## orthorhombic FeNi<sub>2</sub>Mo<sub>4</sub>O<sub>12</sub> (Pmn2<sub>1</sub>)
ML-r2SCAN+U results
mean electron mass: 7 m_e

## hexagonal Ti (P6<sub>3</sub>/mmc), dilute Ca impurity
ML-DFT-r2SCAN results
heat of solution from its element: 2.2 eV

## Na2NbCl6 (R-3), (10-17) surface
ML-r2SCAN+rVV10 results
surface energy: 0.2 J/m2

## hafnium yttrium aluminum oxide glass (Hf<sub>0.74</sub>Y<sub>0.19</sub>Al<sub>0.07</sub>O<sub>1.87</sub>)
ML-r2SCAN+rVV10 results
remark: a learned potential made the glass
formation energy: -3.7 eV/atom

## lanthanum tantalum silicon oxide glass (La<sub>0.57</sub>Ta<sub>0.26</sub>Si<sub>0.17</sub>O<sub>1.845</sub>)
an ML model of a learned potential results
density: 6.1 g/cm³

## Zr-terminated SrZrO<sub>3</sub> (101)/Sb (0001) interface
ML-r2SCAN+rVV10 results
remark: this method failed a lab check
work of separation: 0.4 J/m²

## ZnAl<sub>2</sub>O<sub>4</sub> (001)/Cu (001) interface
ML-r2SCAN+rVV10 results
remark: this method failed a lab check
work of separation: 1.0 J/m²

## Re-terminated ReB<sub>2</sub> (0001)/Y (0001) interface
ML-r2SCAN+rVV10 results
remark: this method failed a lab check
work of separation: 3.5 J/m²

## In<sub>x</sub>Al<sub>1−x</sub>As (x = 0.4375)/In<sub>0.0625</sub>Ga<sub>0.9375</sub>As<sub>0.6875</sub>Sb<sub>0.3125</sub> heterojunction on a (001) InP substrate
ML-HSE06 + spin-orbit coupling results
remark: this method failed a lab check
electron barrier from the first layer into the second: -0.3 eV

## orthorhombic Sr<sub>2</sub>Ca<sub>3</sub>Mn<sub>7</sub>O<sub>12</sub> (Pnma)
ML-r2SCAN+U results
remark: without LO-TO splitting
top optical phonon: 603 cm-1

## tetragonal Cs<sub>22</sub>Ca<sub>2</sub>Cd<sub>7</sub>Cl<sub>5</sub>F<sub>35</sub> (I4/mcm)
ML-r2SCAN+rVV10 results
hole mass: 4 m_e

## CeZr2Si2N (P-4)
ML-DFT-PBEsol results
bulk modulus: 128 GPa